Properties predicted by machine learning for known or invented materials (not calculations):

Formula  Space group  Functional  Enthalpy of formation [eV/atom]
BaSr4MgAl2Ga2Se12  P-1  ML-r²SCAN+rVV10  -1.63
Cu12Si5O16  I23  ML-DFT-r2SCAN  -1.55
PtIrAu  C2/m  ML-DFT-r2SCAN  0.08
Ra2MgUO6  Fm-3m  ML-DFT-r2SCAN  -3.25
Ti2CTe2  P-3m1  ML-r²SCAN+rVV10  -0.75
HfSc2Sb  Cmcm  ML-DFT-r2SCAN  -0.59
BaY2(GeO3)4  P3m1  ML-r²SCANh  -2.57
AlPd3Si2  P6_3/mmc  ML-DFT-r2SCAN  -0.55